Estimates, from a fitted model

Each compound, then its ML-estimated Debye θ [kelvin]
Sr2Mn2Pd0.15Cu0.85As2O2 259
ZrIn7Ga2 171
Cr3Rb4Te9 149
Li3Ge2 375
Ca0.36Zr0.64Cu3P 350
HfZnNi2 288
Fe2Ir2O7 (space group Fd-3m, #227) 453
Zn(MnSi)6 646
Mg(MnP)6 525
GdOSSeY 284
Si2MgLa2 335
TiNbCN3 (space group Fm-3m, #225) 690
RbGeSN 246
YMnPd 246
HfP1.3S0.7 376
TmPdGe2 (space group Cmcm, #63) 276
LiYGe2 (space group P4/nmm) 339
Y0.5Eu1.5Ir2O7 376
Yb5Ga3 181
KIn9Pt2 180
LaMg2Si2 403
NiPd7 (space group Fm-3m, #225) 291
HoV6Ge6 508
BaAg2SnO4 241